triclinic ZnLiAs₃O₉ in P-1, no. 2 was studied in ML-r²SCAN+rVV10, where its heat of formation equals -1.5 eV/atom.

Within an ML model of a dielectric-dependent hybrid+SOC, the interface of PbZr₀.₂₅Sn₀.₇₅O₃ with LaGa₀.₅Sc₀.₅O₃ grown on PbSnO₃(001) (remark: this method failed a lab check) is found to have a valence band lineup (PbZr₀.₂₅Sn₀.₇₅O₃ measured from LaGa₀.₅Sc₀.₅O₃) of 0.6 eV.

Within ML-r²SCAN+rVV10 with HSE06 band edges, Fm-3m RbI(100) on Fm-3m MgO(100) is found to have a valence band lineup (RbI measured from MgO) of 0.2 eV.

Within ML-HSE06+SOC, the interface of AlAs₀.₅Sb₀.₅ with In₀.₀₆₂₅Al₀.₉₃₇₅As grown on CdS₀.₁₂₅Se₀.₈₇₅(001) (remark: this method failed a lab check) is found to have a conduction band lineup (In₀.₀₆₂₅Al₀.₉₃₇₅As measured from AlAs₀.₅Sb₀.₅) of -0.2 eV.

Within ML-r²SCAN+rVV10 with HSE06 band edges, Fm-3m Xe(100) on top of Cmc2₁ Gd₃GaO₆(110) (remark: 4f levels left out) is found to have a valence band lineup (Xe measured from Gd₃GaO₆) of -2.2 eV.

Within ML-r²SCAN, orthorhombic BrMg₂Pt in Cmcm, no. 63 is found to have a free-carrier plasma frequency of 4.0 eV.

Ag9Zn2Sn in P4/mmm was studied in ML-r²SCAN, where its predicted bandgap equals 0.0 eV.

orthorhombic VTi₄Ta₃TbLa₃N₁₆ in P2₁2₁2₁, no. 19 was studied in ML-r²SCAN, where its shear modulus equals 108 GPa.

Within ML-HSE06, the triclinic RuCu₂Zr₃O₁₁ (111) surface in P1, no. 1 (from the bulk band edges) is found to have an IP of 7.2 eV.

The Wᵢ defect in monoclinic WCaO₄ in C2/c, no. 15 was studied in ML-r²SCAN with HSE06 band edges (remark: further charges may be stable), where its (0/-) CTL above the VBM equals 4.5 eV.

amorphous La62Ti23Zr8Ta7 oxide was studied in ML-r²SCAN+rVV10 (remark: a learned potential made the glass), where its formation energy E_f equals -3.6 eV/atom.

the interface of La₀.₅Bi₀.₅LuO₃ with NaSbO₃ grown on K₀.₅Ag₀.₅TaO₃(001) was studied in an ML model of a dielectric-dependent hybrid+SOC (remark: this method failed a lab check), where its valence band lineup (La₀.₅Bi₀.₅LuO₃ measured from NaSbO₃) equals 1.7 eV.

monoclinic EuKGeS₄ in P2₁, no. 4 was studied in ML-r²SCAN, where its compression modulus equals 23 GPa.

La6FeCoAl2 in I4mm was studied in ML-r²SCAN, where its compression modulus equals 41 GPa.

Within ML-r²SCAN, the monoclinic Li₂CaO₄ (40-3) surface in C2/m, no. 12 (from the bulk band edges) is found to have an IP of 4.7 eV.

Fm-3m LiF(100) on P63/mmc K3As(0001) was studied in ML-r²SCAN+rVV10 with HSE06 band edges, where its valence band lineup (LiF measured from K₃As) equals -6.9 eV.

Within ML-r²SCAN, Ba2MoO5 in P4mm is found to have an εs of 14.

amorphous Si₀.₃₈Ta₀.₃₈Sr₀.₂₄O₁.₉₅ was studied in ML-r²SCAN (remark: a learned potential made the glass), where its energy of formation equals -3.1 eV/atom.

Within ML-r²SCAN+rVV10 with HSE06 band edges, a film of Pm-3m YZn(111) on P-3m1 La₂O₂S(0001) (remark: this method failed a lab check) is found to have an n-type Schottky barrier height of 0.7 eV.

tetragonal Mg₂Rh₄PGa in P4/mmm, no. 123 was studied in ML-r²SCAN, where its free-carrier plasma frequency equals 4.3 eV.

Mg6VO8 in Fm-3m was studied in ML-HSE06, where its predicted bandgap equals 2.9 eV.

Within ML-r²SCAN+rVV10, BL PbAs₂Te₄ (remark: this method failed a lab check) is found to have an interlayer separation energy of 0.34 J/m².

The Te_O defect in orthorhombic Hg₂GeO₄ in Fddd, no. 70 was studied in ML-HSE06 (remark: further charges may be stable), where its (0/-) CTL above the VBM equals 2.5 eV.

Al₂O₃ covered by crystalline Hf₃ScN₄ was studied in ML-r²SCAN (remark: a learned potential made the glass), where its work of adhesion Wad for rigid separation equals 1.2 J/m².

Within ML-HSE06+SOC, Ge/AlAs0.5625Sb0.4375 on In0.0625Al0.9375As(001) (remark: this method failed a lab check) is found to have a conduction band lineup (AlAs₀.₅₆₂₅Sb₀.₄₃₇₅ measured from Ge) of 0.0 eV.

The (10-17) surface of Cr2Nb2C3 in R-3m was studied in ML-r²SCAN, where its electron work function equals 4.0 eV.

Within ML-HSE06, orthorhombic CoY₂SbO₇ in Imma, no. 74 is found to have an ion-clamped dielectric constant of 4.4.

amorphous Zr₀.₆₆Mg₀.₂₆La₀.₀₈O₁.₇ was studied in ML-r²SCAN+rVV10 (remark: a learned potential made the glass), where its formation energy E_f equals -3.5 eV/atom.

Within ML-r²SCAN, Cs3ZnF5 in I4/mcm is found to have an electron effective mass of 0.5 mₑ.

H in Ag at 550 K was studied in ML-r²SCAN, where its ΔG_seg (bulk → GB) equals 0.0 eV.

Within ML-r²SCAN with HSE06 band edges, the Siᵢ defect in triclinic HfSi₃O₈ in P1, no. 1 (remark: further charges may be stable) is found to have a (+/0) CTL above the VBM of 4.5 eV.

Within ML-r²SCAN, monoclinic Ca₄YbO₁₀Al₃ in Cm, no. 8 is found to have a heat of formation of -3.3 eV/atom.